{"formula": "VPd3/CdS(0001) Schottky contact", "xc": "ML-r2SCAN with HSE06 band edges", "remark": "this method failed a lab check", "EF − Ev at the interface [eV]": 1.93}
{"formula": "TiGe7O16", "sg": "Fmmm, no. 69", "xc": "ML-r2SCAN shifted to the HSE06 gap", "νd": 37.7}
{"formula": "Cr4ICl7O8", "sg": "P2_1/c, no. 14", "xc": "ML-r2SCAN+rVV10", "splitting of the top two valence bands [eV]": 0.003}
{"formula": "Na2LiY3Se6", "sg": "C2/m, no. 12", "xc": "ML-r2SCAN + SOC", "k-linear conduction-band spin-splitting coefficient [eV Å]": 0.0000}
{"formula": "Cu5HgO8", "sg": "F-43m, no. 216", "xc": "ML-r²SCAN", "normalized volume derivative of the magnetic moment, (V/M)(dM/dV)": 0.17}
{"formula": "Cs3NbOS3", "sg": "R3m", "xc": "ML-r2SCAN+rVV10 shifted to the HSE06 gap", "E_onset (direct absorption, α = 1/μm) [eV]": 3.84}
{"formula": "LaCu3Ni4O12", "sg": "Im-3, no. 204", "xc": "ML-r2SCAN+U", "density [g/cc]": 6.60}
{"formula": "BaGa2O3S", "sg": "Imm2, no. 44", "case": "neutral point defect V_S, at the S-rich extreme", "xc": "ML-r²SCAN", "formation energy before geometry optimization [eV]": 4.18}
{"formula": "ordered Hf0.75Zr0.25N", "sg": "P-3c1, no. 165", "xc": "ML-r²SCAN", "ratio of bulk to shear moduli (K/G)": 1.63}
{"formula": "Ba4As2O", "sg": "Fd-3m", "case": "at 300 K", "xc": "ML-r2SCAN+rVV10", "lattice contribution to the thermal conductivity [W/mK]": 1.05}
{"formula": "WMo3Se2S6", "sg": "P-6m2, no. 187", "case": "at 300 kelvin", "xc": "ML-r2SCAN+rVV10", "lattice part of the thermal conductivity along c [W/mK]": 1.41}
{"formula": "TiVCSe2", "sg": "Pnnm", "xc": "ML-r2SCAN+rVV10", "Poisson's ratio ν": 0.219}
{"formula": "CaScHfN3", "sg": "P3_112, no. 151", "xc": "ML-r²SCAN", "in-plane (ab) hole effective mass [m0]": 0.59}
{"formula": "TeScBiSe", "sg": "R3m", "xc": "ML-r2SCAN+rVV10", "predicted electronic band gap Eg with SOC included [eV]": 0.00}
{"formula": "FrSbF6", "sg": "R-3", "xc": "ML-HSE06", "predicted min. direct gap (incl. SOC) [eV]": 7.54}
{"formula": "C12H10Cl2N2Zn", "sg": "P-1, no. 2", "xc": "ML-r2SCAN+rVV10 shifted to the HSE06 gap", "ideal PCE at 0.5 μm absorber thickness (direct transitions only) [%]": 2.0}